Surrogate-model predictions

compound & theory & remark & work of separation [J/m²] \\
\hline
CuMnAs(100) [P4/nmm]/CuGaS2(101) [I-42d] stack & estimated r2SCAN+rVV10 & this method failed a lab check: work of separation & 1.1 \\